The numbers that follow are not calculations or measurements: all are machine-learned estimates of what the specified method would give. Some random noise has been added.

In ML-r2SCAN+rVV10, the relaxed separation energy per unit area associated with the Sn(100)/B-ended HfB2(0001) (aluminium diboride structure) stack with an amount of C equivalent to 0.70 ML between the layers (remark: this method has passed no lab check, and failed one on pairs that react) is 1.5 J/m².
For a system consisting of the Ag(001)/bixbyite-type Sc2O3(110) boundary decorated with N at an areal density of 2.2 nm^-2 (remark: not checked against measurements), the ML-r2SCAN relaxed separation energy per unit area is 0.7 J/m².
The ML-HSE06 functional places the interstitial trapping energy for the Au_i defect held at the Te4V complex in germanium (remark: all defects neutral) at 1.4 eV.
Density functional theory with ML-r2SCAN puts the best-site segregation energy for a substitutional Ga atom at the junction of NiSi2 (fluorite type) and Ge(110) (remark: an idealized interface) at -0.14 eV.
